Estimates for ideal, clean interfaces

Crystal  Method  Remark  Ideal work of separation [J/m²]
Pnma Ca2GeO4(010) on Pna21 CdP2(110)  estimated r2SCAN+rVV10  -  1.08
Nb₃Se₄ (101̄0) (P6₃/m) on an YZn (110) (Pm3̄m) substrate  estimated r2SCAN+rVV10  -  2.02
Fe₃Al₂Si₄ (010) (Cmcm) on a La₂O₂Te (103) (I4/mmm) substrate  estimated r2SCAN+rVV10  this method failed a lab check: work of separation  1.47
V (100) (Im3̄m) on a BaGeF₆ (112̄0) (R3̄m) substrate  estimated r2SCAN+rVV10  this method failed a lab check: work of separation  0.96
Li (110) (Im3̄m) on a CoPt (001) (P4/mmm) substrate  estimated r2SCAN+rVV10  -  3.3
Fm-3m RbH(110) on Pnma BaBr2(100)  estimated r2SCAN+rVV10  -  0.28
In (101) (I4/mmm) on a Mo (111) (Im3̄m) substrate  estimated r2SCAN+rVV10  -  3.06
P63/mmc NiAs(10-11) on Pnnm Pd2B(101)  estimated r2SCAN+rVV10  -  2.7
TiN (100) (Fm3̄m) on a ScSe (100) (Fm3̄m) substrate  estimated r2SCAN+rVV10  -  0.85
Pd (110) (Fm3̄m) on a CaCd₂P₂ (101̄1) (P3̄m1) substrate  estimated r2SCAN+rVV10  this method failed a lab check: work of separation  2.47
P6/mmm AlB2(10-11) on I4/mcm Cr5B3(101)  estimated r2SCAN+rVV10  -  4.64
Cu (100) (Fm3̄m) on a MgSiN₂ (010) (Pna2₁) substrate  estimated r2SCAN+rVV10  this method failed a lab check: work of separation  1.67